Surrogate-model predictions

Task: estimate the ML-estimated DFT-HSE06 result for a Sn substitutional on Si next to an Al substitutional on Si in sinoite (disilicon dinitride oxide) (remark: shallow levels aren't counted).
Answer: (0/−1) charge transition level above the VBM 0.93 eV

Task: estimate the ML-DFT-HSE06 result for an interstitial Co atom next to a Ge substitutional on Ga in wurtzite gallium nitride.
Answer: binding energy E$_{b}$ (isolated defects minus complex) for $\mathrm{Ge_{Ga}}^{+1}$ + $\mathrm{Co_{i}}^{+2}$ -> ($\mathrm{Ge_{Ga}}$–$\mathrm{Co_{i}}$)$^{+3}$ -1.15 eV

Task: estimate the ML-predicted DFT-HSE06 result for Sc at a substitutional site next to Mn at a substitutional site in carbon (C) [No. 227].
Answer: binding energy E$_{b}$ (isolated defects minus complex) for $\mathrm{Mn_{C}}^{-1}$ + $\mathrm{Sc_{C}}^{-1}$ -> ($\mathrm{Mn_{C}}$–$\mathrm{Sc_{C}}$)$^{-2}$ 0.51 eV

Task: estimate the surrogate DFT-HSE06 result for a Te substitutional on O next to a Ga substitutional on Zr in m-zirconia.
Answer: binding energy E$_{b}$ (isolated defects minus complex) for $\mathrm{Ga_{Zr}}^{-1}$ + $\mathrm{Te_{O}}^{+6}$ -> ($\mathrm{Ga_{Zr}}$–$\mathrm{Te_{O}}$)$^{+5}$ 3.09 eV

Q: What does ML-estimated DFT-HSE06 give for an interstitial Ni atom next to a native C interstitial in 4H-silicon carbide (remark: shallow levels aren't counted)?
A: The (0/−1) charge transition level below the CBM is 0.59 eV.

Task: estimate the ML-DFT-HSE06 result for a Zn substitutional on Zr next to a Be substitutional on Zr in ordered Hf$_{0.5}$Zr$_{0.5}$O$_{2}$ [No. 7] (an ordered alloy) (remark: shallow levels aren't counted).
Answer: (−1/−2) charge transition level above the VBM 1.44 eV

Task: estimate the estimated DFT-HSE06 result for $\mathrm{P_{i}}$ diffusion in zircon-type hafnium silicate (q=+1).
Answer: migration barrier 1.14 eV

Task: estimate the ML-estimated DFT-HSE06 result for a W substitutional on Al next to a S substitutional on O in theta-alumina.
Answer: binding energy E$_{b}$ (isolated defects minus complex) for $\mathrm{S_{O}}^{0}$ + $\mathrm{W_{Al}}^{+2}$ -> ($\mathrm{S_{O}}$–$\mathrm{W_{Al}}$)$^{+2}$ 0.39 eV

Q: What does ML-DFT-HSE06 give for vacancy-mediated Zr diffusion on the Zn sublattice in wurtzite zinc oxide (q=0)?
A: The migration barrier is 1.69 eV.

Task: estimate the ML-DFT-HSE06 result for Ga migration by the vacancy mechanism in ZnSe [F-43m] (zinc-blende, on Se's site, paired with a vacancy of Se, charge +1).
Answer: migration barrier 1.89 eV

Q: What does ML-DFT-HSE06 give for a Mo substitutional on Hf next to a Lu substitutional on Hf in monoclinic hafnium oxide [No. 14]?
A: The binding energy E$_{b}$ (isolated defects minus complex) for $\mathrm{Lu_{Hf}}^{-1}$ + $\mathrm{Mo_{Hf}}^{+1}$ -> ($\mathrm{Lu_{Hf}}$–$\mathrm{Mo_{Hf}}$)$^{0}$ is 0.3 eV.

Q: What does surrogate DFT-HSE06 give for an O-site vacancy next to a Ti substitutional on Cu in cuprite cuprous oxide?
A: The binding energy E$_{b}$ (isolated defects minus complex) for $\mathrm{Ti_{Cu}}^{-1}$ + $\mathrm{V_{O}}^{0}$ -> ($\mathrm{Ti_{Cu}}$–$\mathrm{V_{O}}$)$^{-1}$ is 0.3 eV.

Task: estimate the ML-DFT-HSE06 result for Br on Te's site next to Hf on Cd's site in zinc-blende CdTe [F-43m].
Answer: binding energy E$_{b}$ (isolated defects minus complex) for $\mathrm{Br_{Te}}^{+1}$ + $\mathrm{Hf_{Cd}}^{+2}$ -> ($\mathrm{Br_{Te}}$–$\mathrm{Hf_{Cd}}$)$^{+3}$ -0.62 eV

Q: What does ML-DFT-HSE06 give for a B substitutional on Ga next to an Ag substitutional on Ga in CuAu-I ordered In$_{0.5}$Ga$_{0.5}$As (an ordered alloy) (remark: shallow levels aren't counted)?
A: The (−1/−2) charge transition level above the VBM is 0.45 eV.

Task: estimate the ML-DFT-HSE06 result for an interstitial K atom next to Sn at a substitutional site in germanium-I.
Answer: binding energy E$_{b}$ (isolated defects minus complex) for E$_{F}$ at the VBM 0.06 eV

Q: What does ML-estimated DFT-HSE06 give for a Ti substitutional on Si next to a Sn substitutional on Si in β-silicon nitride?
A: The binding energy E$_{b}$ (isolated defects minus complex) for $\mathrm{Sn_{Si}}^{0}$ + $\mathrm{Ti_{Si}}^{0}$ -> ($\mathrm{Sn_{Si}}$–$\mathrm{Ti_{Si}}$)$^{0}$ is -0.02 eV.